Values estimated by a neural network for materials that may not exist:

With ML-r2SCAN, we obtain for the monoclinic CsYW₂O₈ (100) surface in P2/c (from the bulk band edges) an ionization energy of 4.7 eV.
With ML-r2SCAN+rVV10, we obtain for the indium–tin anti-site defect pair in tetragonal CdIn₂SnAs₄ in I4̄2m (charge: 0) an E_f (close antisite pair) of 0.1 eV.
Calculations on Sb3Ti on amorphous SiO2 with ML-r2SCAN (remark: a learned potential made the glass) yield an unrelaxed work of separation of 0.1 J m⁻².
Calculations on rhombohedral Cs₃Ag₃Sb₂ in R3̄m with ML-HSE06 yield a high-frequency relative permittivity of 6.8.
Calculations on orthorhombic Ca₂YMoO₅N in Cmc2₁ with ML-r2SCAN yield a high-frequency relative permittivity of 3.7.
With ML-r2SCAN, we obtain for tetragonal Y₃Mo₂N₆ in I4/mmm an intrinsic resistivity at 300 K of 59 uOhm cm.
With ML-r2SCAN, we obtain for orthorhombic YIrGa₂ in Immm a heat of formation of -0.8 eV/atom.
Calculations on a dilute Mo solute in Nb in P63/mmc with ML-r2SCAN yield an enthalpy of solution from the pure element of -0.1 eV.